Surrogate-model predictions

With ML-DFT-HSE06, we obtain for As replacing Hf paired with Ag replacing Hf in o-hafnium oxide [#29] an association energy (positive means attraction) for Ag<sub>Hf</sub> (q = -1) + As<sub>Hf</sub> (q = +1) ⇌ (Ag<sub>Hf</sub>–As<sub>Hf</sub>) (q = 0) of 0.81 eV.
With estimated DFT-HSE06, we obtain for Co in an interstitial position paired with a C-on-Si antisite in 3C-silicon carbide an association energy (positive means attraction) for C<sub>Si</sub> (q = 0) + Co<sub>i</sub> (q = +1) ⇌ (C<sub>Si</sub>–Co<sub>i</sub>) (q = +1) of 0.76 eV.
With estimated DFT-HSE06, we obtain for La replacing Cd paired with Br replacing Te in cadmium telluride an association energy (positive means attraction) for neutral defects of 0.16 eV.
Calculations on Te replacing N paired with Ca replacing Al in aluminum nitride with surrogate DFT-HSE06 yield an association energy (positive means attraction) for Ca<sub>Al</sub> (q = -1) + Te<sub>N</sub> (q = 0) ⇌ (Ca<sub>Al</sub>–Te<sub>N</sub>) (q = -1) of 0.57 eV.
Calculations on Ca replacing B paired with Be replacing B in c-boron nitride with estimated DFT-HSE06 yield an association energy (positive means attraction) for neutral defects of 1.59 eV.
Calculations on Cr in an interstitial position paired with a substitutional S dopant in diamond (carbon) with surrogate DFT-HSE06 yield an association energy (positive means attraction) for S<sub>C</sub> (q = +2) + Cr<sub>i</sub> (q = +1) ⇌ (S<sub>C</sub>–Cr<sub>i</sub>) (q = +3) of -1.59 eV.
With ML-predicted DFT-HSE06, we obtain for Y replacing Ge paired with C replacing O in alpha-quartz germanium dioxide an association energy (positive means attraction) for neutral defects of 2.06 eV.
Calculations on Sn replacing Si paired with Na replacing Si in α-quartz silica with surrogate DFT-HSE06 yield an association energy (positive means attraction) for Na<sub>Si</sub> (q = +1) + Sn<sub>Si</sub> (q = 0) ⇌ (Na<sub>Si</sub>–Sn<sub>Si</sub>) (q = +1) of 0.95 eV.
Calculations on Zr replacing Si paired with Sb replacing Si in beta-silicon nitride with ML-DFT-HSE06 yield an association energy (positive means attraction) for Sb<sub>Si</sub> (q = -1) + Zr<sub>Si</sub> (q = 0) ⇌ (Sb<sub>Si</sub>–Zr<sub>Si</sub>) (q = -1) of 0.46 eV.
Calculations on W replacing Zr paired with C replacing O in monoclinic zirconia with ML-DFT-HSE06 yield an association energy (positive means attraction) for C<sub>O</sub> (q = -2) + W<sub>Zr</sub> (q = 0) ⇌ (C<sub>O</sub>–W<sub>Zr</sub>) (q = -2) of 0.54 eV.
With estimated DFT-HSE06, we obtain for F replacing O paired with Ba replacing In in bixbyite indium oxide an association energy (positive means attraction) for Ba<sub>In</sub> (q = -1) + F<sub>O</sub> (q = +1) ⇌ (Ba<sub>In</sub>–F<sub>O</sub>) (q = 0) of 0.83 eV.
Calculations on Zn replacing Al paired with Ta replacing Al in theta-alumina with ML-predicted DFT-HSE06 yield an association energy (positive means attraction) for Ta<sub>Al</sub> (q = +2) + Zn<sub>Al</sub> (q = 0) ⇌ (Ta<sub>Al</sub>–Zn<sub>Al</sub>) (q = +2) of 0.23 eV.